These calculated values have been blurred a little, so none is exact

Calculations on Mg migration by the interstitial mechanism in SiC (space group P63mc) (4H, charge +2) with approximate HSE06 yield a migration barrier (within the (0 0 1) plane) of 2.16 eV.